Estimates, from a fitted model

# ML-estimated E_g [electron volts]; ML-estimated Debye temperature Θ_D [K]; ML-estimated polycrystalline shear modulus [GPa]; ML-estimated dielectric constant
Rb4TbSbAs2S10: 2.13 183 10.1 10
Cs9Si2BiSe10: 2.02 123 7.1 9
NaLa3SnS7: 2.55 269 26.8 17
Ho0.8Lu0.2CuO2: 3.59 320 41.0 10
CF3.4H0.6: 9.15 207 4.70 3.1
Tb2TlAgSe4: 1.52 192 24.6 19
Ag2CdGeSe4: 1.42 179 14.5 11
Rb2Sn2IBr5: 1.95 130 7.5 20
Na2CuSbSe3: 1.40 192 12.2 17
Rb2Ba4B4O11: 5.19 256 19.4 9
CdIn2Ag2Se5 [Cm]: 1.24 166 13.9 11
SrCrS4: 1.51 272 18.0 10
Ba17Y16Zn8Pt4S57: 2.26 276 29.5 13
MnC4F9O: 5.31 229 7.1 4.0
CsTmO2 [R-3m]: 4.80 302 47.3 15
Sr6Ge5O16: 3.81 542 88 15